| Crystal | Functional | Remark | Schottky barrier Φ<sub>n</sub> [eV] |
|---|---|---|---|
| TaN(10-10) [P-6m2] contact to Ca<sub>4</sub>Bi<sub>2</sub>O(001) [I4/mmm] | ML-r2SCAN+rVV10 with HSE06 band edges | this method failed a lab check | 1.4 |